Compound; Space group; Case; Method; Remark; Result
RbCrP₂Se₅S₂; C2; Se-on-S antisite defect; ML-HSE; further charges may be stable; (-/0) defect level above the top of the valence band 2.31 eV
Cd3Al2Se6; R3; -; ML-r²SCAN+rVV10; -; shear modulus μ 16.4 GPa